ML estimates for materials that may not exist (not first-principles results):

Compound, Symmetry, System, Method, Remark, Result
BaCa5O6 (101), "C2/m, #12", from the bulk band edges, ML-r2SCAN, -, VBM depth below vacuum 3.88 eV
Nd2SbTe3 (111), "P-4m2, #115", -, ML-r2SCAN+rVV10, -, electron work function 4.25 eV
film of Pd(001) on quartz-type GeO2(0001), -, -, ML-r2SCAN+rVV10 with HSE06 band edges, -, n-type SBH 0.57 eV
orthorhombic GaO2H(100) covered by cubic CoSi(110), -, -, ML-r2SCAN+rVV10 with HSE06 band edges, this method failed a lab check, n-type SBH 0.89 eV
BeHg8Zn3Se12, "P1, #1", -, ML-r2SCAN+rVV10, -, enthalpy of formation -0.42 eV per atom
AlTi2O5F, I4/m, -, ML-r2SCAN and HSE06, -, εs 22.4
HfTa2SiAs2O14, "Cc, #9", -, ML-r2SCANh, -, ion-clamped dielectric constant 3.38
Mg3Zn3Hg2Se4S4, P21, "S migration by the vacancy mechanism, charge: -2, path: the easiest", ML-HSE06 on a learned potential's paths, -, migration barrier 1.21 eV